{"compound": "Mg impurity in Ni at T = 500 K", "method": "ML-r2SCAN", "free energy of grain boundary segregation [eV]": -0.58}
{"compound": "technetium in hexagonal close-packed cobalt at 600 K", "method": "ML-r2SCAN", "free energy of grain boundary segregation [eV]": -0.22}
{"compound": "Ba in W at 600 K", "method": "ML-r2SCAN", "free energy of grain boundary segregation [eV]": -3.08}
{"compound": "Cd in Al at 550 K", "method": "ML-r2SCAN", "free energy of grain boundary segregation [eV]": -0.38}
{"compound": "Mo impurity in Al at T = 650 K", "method": "ML-r2SCAN", "free energy of grain boundary segregation [eV]": -0.34}
{"compound": "phosphorus in hexagonal close-packed cobalt at 550 K", "method": "ML-r2SCAN", "free energy of grain boundary segregation [eV]": -0.80}
{"compound": "Y in Pt at 750 K", "method": "ML-r2SCAN", "free energy of grain boundary segregation [eV]": -0.69}
{"compound": "Ru impurity in Mo at T = 800 K", "method": "ML-r2SCAN", "free energy of grain boundary segregation [eV]": -0.93}